Estimates for ideal, clean interfaces

Q: What does ML-predicted r²SCAN+rVV10 give for P4/mmm TaRu(111) on top of Im3̄m Fe(110)?
A: The ideal work of separation (W_sep) is 4.3 J m-2.

Q: What does ML-predicted r²SCAN+rVV10 give for Pm3̄n Nb₃Pt(110) on top of Fm3̄m K₂Te(111) (remark: this method failed a lab check: work of separation)?
A: The ideal work of separation (W_sep) is 1 J m-2.

Task: estimate the ML-predicted r²SCAN+rVV10 result for Pm3̄m PrHg(111) on top of Pa3̄ MgSe₂(100) (remark: this method failed a lab check: work of separation).
Answer: ideal work of separation (W_sep) 2.8 J m-2

Q: What does ML-predicted r²SCAN+rVV10 give for a Cu(001)/HfSiO₄(100) stack (remark: this method failed a lab check: a work of adhesion's change between two substrates)?
A: The separation work is 0.9 J m-2.

Task: estimate the ML-predicted r²SCAN+rVV10 result for P3̄m1 Sc₂C(011̄1) on top of Fddd TiGe₂(111).
Answer: ideal work of separation (W_sep) 2.4 J m-2

Q: What does ML-predicted r²SCAN+rVV10 give for P6/mmm BaAg₅(0001) on top of P3̄m1 Co₂AlSi₂(011̄1)?
A: The ideal work of separation (W_sep) is 2 J m-2.

Q: What does ML-predicted r²SCAN+rVV10 give for Cmcm YGe(010) on top of I4̄2d MgSiAs₂(110) (remark: this method failed a lab check: work of separation)?
A: The ideal work of separation (W_sep) is 1.5 J m-2.

Task: estimate the ML-predicted r²SCAN+rVV10 result for Fd3̄m LaNi₂(110) on top of P6₃/mmc Pt₂B(0001).
Answer: ideal work of separation (W_sep) 3.8 J m-2